Estimated by a model fitted to DFT

At the surrogate HSE06 level, the Mg_B-V_N complex in bulk hexagonal BN shows a fixed-charge binding energy (q = -1) of 3.5 eV.
At the estimated HSE06 level, iron on the tin site paired with a Zr_Sn substitution in rutile SnO2 shows a charge-conserving binding energy for Fe_Sn(0) + Zr_Sn(0) → Fe_Sn–Zr_Sn(0) of 0.17 eV.
According to ML-HSE06, Cd at a site normally held by Al in the first coordination shell of the Be-on-Al substitution in zinc-blende AlAs has a fixed-charge binding energy (q = -2) of -0.31 eV.
According to ML-predicted HSE06, P on O's site next to Y on Zr's site in m-ZrO2 has a pair binding energy for a Fermi level at the host's own trapped hole's level of 1.18 eV.
According to estimated HSE06, the Cu interstitial paired with Cu at an interstitial site at nearest-neighbour distance in zircon, ZrSiO4 has a binding energy of the +3 complex of -0.31 eV.
According to surrogate HSE06, a Cu atom at an interstitial site beside a P atom occupying a N site in wurtzite GaN (P63mc) has a pair binding energy at total charge +2 of 0.32 eV.
According to ML-estimated HSE06, Si on Hf's site next to interstitial Li in monoclinic HfO2 has a binding energy for Si_Hf(-2) + Li_i(+1) → Si_Hf–Li_i(-1) of 1.45 eV.
At the ML-HSE06 level, the Cl_i defect adjacent to the Na interstitial in silicon shows a binding energy (positive if they attract) (between neutral defects) of 0.6 eV.
At the ML-estimated HSE06 level, N substituting for Sb paired with a Cl_i interstitial in cubic GaSb shows a complex binding energy with E_F at mid-gap of 0.66 eV.
At the estimated HSE06 level, an extra H atom between lattice sites directly beside a single Na interstitial in alpha-Al2O3 (R-3c) shows an equilibrium binding energy at the conduction band's bottom of 0.25 eV.
At the surrogate HSE06 level, one H atom in an interstitial position and the F-on-As substitution on neighbouring sites in zinc-blende GaAs shows a binding energy when E_F lies at mid-gap of 1.8 eV.
According to ML-HSE06, Sb on C's site next to Te on C's site in C (Fd-3m) has a pair binding energy at total charge 0 of -0.59 eV.
According to ML-predicted HSE06, a complex of Zn substituting for Ge and the Ge interstitial at nearest-neighbour separation in diamond-cubic Ge (Fd-3m) has a neutral complex dissociation energy of 2.76 eV.
According to surrogate HSE06, Lu on Si's site next to Sn on Si's site in beta-Si3N4 has a binding energy (positive if they attract) (Lu_Si(0) + Sn_Si(0) → Lu_Si–Sn_Si(0)) of 0.05 eV.
According to surrogate HSE06, a single Cl atom replacing F with H at an interstitial site as its nearest neighbour in cubic CaF2 has a binding energy associated with Cl_F(0) + H_i(+1) → Cl_F–H_i(+1) of 1.03 eV.
According to surrogate HSE06, the nearest-neighbour pair of the Mg-on-Hf substitution and the As-on-O substitution in HfZrO4 (Pc) (an ordered alloy) has a reaction energy gain for As_O(+3) + Mg_Hf(-2) → As_O–Mg_Hf(+1) of 2.35 eV.
At the ML-predicted HSE06 level, an extra Mn atom between lattice sites and Y occupying one In site side by side in bixbyite In2O3 shows a complex binding energy, Y_In(0) + Mn_i(0) → Y_In–Mn_i(0) of 0.08 eV.
At the ML-HSE06 level, a complex of Sc substituting for Mg and a Cu interstitial in rock-salt MgO shows an energy released by the reaction Sc_Mg(+1) + Cu_i(+1) → Sc_Mg–Cu_i(+2) of -0.32 eV.
At the ML-estimated HSE06 level, carbon at an oxygen site paired with molybdenum replacing a gallium atom in beta-Ga2O3 (C2/m) shows an energy lowering upon pairing, C_O(+2) + Mo_Ga(+1) → C_O–Mo_Ga(+3) of -0.03 eV.
At the ML-estimated HSE06 level, the O_i defect and one Cu atom in place of a host Ti atom on neighbouring sites in rutile TiO2 shows a binding energy (positive if they attract) (Cu_Ti(-1) + O_i(+1) → Cu_Ti–O_i(0)) of 0.76 eV.
According to ML-predicted HSE06, a complex of Ge substituting for Y and a Lu atom occupying an Y site in cubic Y2O3 (Ia-3) has a binding energy associated with Ge_Y(-2) + Lu_Y(0) → Ge_Y–Lu_Y(-2) of 0.09 eV.
At the ML-estimated HSE06 level, the P_N-Sn_Al pair in wurtzite AlN (P63mc) shows a charge-conserving binding energy for P_N(0) + Sn_Al(-1) → P_N–Sn_Al(-1) of 0.64 eV.
At the ML-HSE06 level, the S_O-Te_O pair in alpha-quartz SiO2 (P3221) shows a binding energy (positive if they attract) (S_O(0) + Te_O(-1) → S_O–Te_O(-1)) of 0.69 eV.
At the estimated HSE06 level, a B atom occupying a Mo site paired with Ca on the Mo site in bulk 2H-MoS2 shows a pair binding energy for a Fermi level at mid-gap of 0.73 eV.